Estimated by a model fitted to DFT

| Crystal | System | Theory | Binding energy for S_N(+1) + Ni_i(+1) → S_N–Ni_i(+2) [eV] |
|---|---|---|---|
| wurtzite GaN | S occupying one N site with interstitial Ni as its nearest neighbour | estimated HSE06 | -0.62 |